Estimated by a model fitted to DFT

Q: What does surrogate r²SCAN+rVV10 give for I4/mmm OsAl2 (001) deposited on R-3m AgScO2 (0001)?
A: The separation work is 2.72 J/m2.

Q: What does surrogate r²SCAN+rVV10 give for P4_2/n Zr3Si (110) deposited on F-43m GaP (110) (remark: this method failed a lab check: work of separation)?
A: The separation work is 2.86 J/m2.

Task: estimate the surrogate r²SCAN+rVV10 result for Fd-3m Ti2C (100) deposited on Fd-3m CoCr2O4 (100) (remark: this method failed a lab check: work of separation).
Answer: separation work 3.9 J/m2

Q: What does surrogate r²SCAN+rVV10 give for Fm-3m SnF3 (110) deposited on F-43m CdSe (110)?
A: The separation work is 0.33 J/m2.

Q: What does surrogate r²SCAN+rVV10 give for P6_3/mmc Dy (10-10) deposited on R-3m RbLuS2 (10-14) (remark: this method failed a lab check: work of separation)?
A: The separation work is 0.97 J/m2.

Task: estimate the surrogate r²SCAN+rVV10 result for P4_2/mnm MoO2 (101) deposited on Pm-3m FeNi3 (111).
Answer: separation work 2.31 J/m2

Q: What does surrogate r²SCAN+rVV10 give for I-42m V3S (110) deposited on C2/m Nb6C5 (110)?
A: The separation work is 3.75 J/m2.

Q: What does surrogate r²SCAN+rVV10 give for P63/mmc Ti3Al(10-10) on P63/mmc Er(10-11)?
A: The separation work is 2.98 J/m2.

Q: What does surrogate r²SCAN+rVV10 give for P2_1/c MoO2 (10-1) deposited on P6_3/mmc Re (10-11)?
A: The separation work is 3.47 J/m2.

Q: What does surrogate r²SCAN+rVV10 give for I-42d AgInSe2 (101) deposited on R-3m CuInO2 (01-12)?
A: The separation work is 0.66 J/m2.

Q: What does surrogate r²SCAN+rVV10 give for P6_3/mmc MnSb (10-11) deposited on P6_322 Ni3N (0001)?
A: The separation work is 3.01 J/m2.

Q: What does surrogate r²SCAN+rVV10 give for P-3m1 PtSe2 (0001) deposited on Fm-3m Ir (111)?
A: The separation work is 1.66 J/m2.

Q: What does surrogate r²SCAN+rVV10 give for P63/mmc Hf(10-10) on P63/mmc Lu(0001)?
A: The separation work is 3.33 J/m2.

Q: What does surrogate r²SCAN+rVV10 give for P-3m1 SrMg2N2(0001) on P4/nmm BiOF(001)?
A: The separation work is 0.75 J/m2.

Q: What does surrogate r²SCAN+rVV10 give for P6222 NbSi2(0001) on P63/mmc Zr(0001)?
A: The separation work is 4.18 J/m2.

Q: What does surrogate r²SCAN+rVV10 give for Pm-3n Mo3Si (110) deposited on P4_2/mnm MnF2 (110) (remark: this method failed a lab check: work of separation)?
A: The separation work is 1.63 J/m2.

Q: What does surrogate r²SCAN+rVV10 give for Fm-3m CaSe (100) deposited on P-4m2 AlInAs2 (100) [zincblende (110)]?
A: The separation work is 0.36 J/m2.

Q: What does surrogate r²SCAN+rVV10 give for Al (111)/WSi-ended W5Si3-structured W5Si3 (110) (remark: this method has passed no lab check, and failed one on pairs that react)?
A: The ideal work of separation (W_sep) is 3.6 J/m2.

Task: estimate the surrogate r²SCAN+rVV10 result for I4/mmm Mn2Au (103) deposited on R-3m RbLuSe2 (0001) (remark: this method failed a lab check: work of separation).
Answer: separation work 0.28 J/m2

Task: estimate the surrogate r²SCAN+rVV10 result for I4/mmm TiAl3 (101) deposited on I4/mmm TiGa3 (001).
Answer: separation work 3.01 J/m2

Q: What does surrogate r²SCAN+rVV10 give for I4/mcm AgAuF4 (100) deposited on F-43m AlAs (100)?
A: The separation work is 3.75 J/m2.

Q: What does surrogate r²SCAN+rVV10 give for Cmcm AgCuS (001) deposited on P-3m1 Ag2BaS2 (0001)?
A: The separation work is 0.87 J/m2.

Q: What does surrogate r²SCAN+rVV10 give for Pm-3m ZrRh3 (110) deposited on P4_2/mnm SnO2 (110) (remark: this method failed a lab check: work of separation)?
A: The separation work is 2.33 J/m2.

Q: What does surrogate r²SCAN+rVV10 give for Fm-3m CoSi2(110) on R-3m NaN3(01-12) (remark: this method failed a lab check: work of separation)?
A: The separation work is 0.46 J/m2.